Estimates, from a fitted model

For each compound: ML-estimated energy of formation [eV/atom]; ML-estimated Debye temperature [kelvin]
As₇Ge₅: -0.08 270
NaH₄ClO₆: -0.82 340
VCr₂: -0.01 530
Na₄WO₅: -2.16 390
Li₁₆.₄₂Ge₃.₈₈In₀.₁₂: -0.34 410
NiP2O6: -2.20 560
Cs₂TcCl₆: -1.67 140
SrInO(AsO₄): -2.25 380
BRh: -0.43 520
Rb₃As₂F₉: -2.57 190
Mn7GeO12: -2.03 530
MoSb2: -0.09 300
Ce₅In₃: -0.51 170
Zn₃Co₂O₈: -1.28 450
Cu₃InS₃: -0.47 250
Rb₂PdBr₄ (P4/mmm): -1.40 130